| formula | theory | remark | valence band step from the second layer to the first layer [eV] |
|---|---|---|---|
| SiGe (Ge content 78.125%)/SiGe (Ge content 12.5%) heterojunction, coherently strained to (001)-oriented Si | ML-HSE06+SOC | this method failed a lab check | 0.7 |
| GaAs/AlGaP (Al content 12.5%) heterojunction, coherently strained to (001)-oriented AlP | ML-HSE06+SOC | this method failed a lab check | 0.8 |
| GeSn (Sn content 9.375%)/SiSn (Sn content 3.125%) heterojunction, coherently strained to (001)-oriented Si | ML-HSE06+SOC | this method failed a lab check | 1.1 |
| Al<sub>0.9375</sub>Ga<sub>0.0625</sub>P<sub>0.25</sub>Sb<sub>0.75</sub>/AlAsSb (Sb content 87.5%) heterojunction, coherently strained to (001)-oriented In<sub>0.125</sub>Al<sub>0.875</sub>Sb | ML-HSE06+SOC | this method failed a lab check | 0.0 |
| In0.0625Ga0.9375As0.875Sb0.125/Al0.3125Ga0.6875As0.8125Sb0.1875 on Ge(110) | ML-HSE06+SOC | this method failed a lab check | 0.1 |
| InAs0.6875Sb0.3125/In0.5625Al0.4375As0.9375P0.0625 on Cd0.0625Mg0.9375Se(110) | ML-HSE06+SOC | this method failed a lab check | 0.8 |
| AlGaP (Al content 31.25%)/AlAsP (P content 68.75%) heterojunction, coherently strained to (001)-oriented GaAs | ML-HSE06+SOC | this method failed a lab check | 0.3 |
| GaAs/AlAs0.3125P0.6875 on GaP(001) | ML-HSE06+SOC | this method failed a lab check | 1.1 |
| InAlAs (In content 31.25%)/AlAsSb (Sb content 87.5%) heterojunction, coherently strained to (001)-oriented InAs | ML-HSE06+SOC | this method failed a lab check | -0.3 |
| MgSSe (Se content 50%)/HgCdSe (Hg content 25%) heterojunction, coherently strained to (110)-oriented GaSb | ML-HSE06+SOC | this method failed a lab check | -1.0 |
| InGaSb (In content 25%)/In<sub>0.1875</sub>Ga<sub>0.8125</sub>P<sub>0.25</sub>Sb<sub>0.75</sub> heterojunction, coherently strained to (001)-oriented In<sub>0.1875</sub>Al<sub>0.8125</sub>Sb | ML-HSE06+SOC | this method failed a lab check | 0.0 |
| AlP/AlGaAs (Al content 18.75%) heterojunction, coherently strained to (001)-oriented GaAs<sub>0.125</sub>P<sub>0.875</sub> | ML-HSE06+SOC | this method failed a lab check | -1.2 |
| In<sub>0.375</sub>Ga<sub>0.625</sub>As<sub>0.875</sub>Sb<sub>0.125</sub>/In<sub>0.5</sub>Al<sub>0.125</sub>Ga<sub>0.375</sub>P heterojunction, coherently strained to (001)-oriented GaAs | ML-HSE06+SOC | this method failed a lab check | 0.9 |
| In0.875Al0.125As/In0.9375Al0.0625As0.5625Sb0.4375 on GaSb(001) | ML-HSE06+SOC | this method failed a lab check | -0.4 |
| Al0.6875Ga0.3125Sb/InP on GaSb(001) | ML-HSE06+SOC | this method failed a lab check | 0.6 |
| AlGaAs (Al content 12.5%)/InGaP (In content 43.75%) heterojunction, coherently strained to (001)-oriented In<sub>0.4375</sub>Al<sub>0.5625</sub>P | ML-HSE06+SOC | this method failed a lab check | 0.4 |